Estimates, from a fitted model

# ML-estimated elastic stiffness constant C44 [GPa]
Nb0.84Mo0.16: 28.4
YbNO₄: 35.2
Ba₀.₉₅Sr₀.₀₅: 9.4
TiS₂O₈: 38.3
Ba5Pt2S9: 21.2
As₀.₀₁Sb₀.₉₉I₃: 8.7
MnBi₂O₄ (No. 227): 31.2
Ba3V6N8S6: 28.4
FeRhNi: 115